# Approximate values from a learned model for known or invented materials

1. Sr4Pb4MnAl3Ti4O24 in P-43m: ML-r2SCAN meta-GGA Young's modulus 248 GPa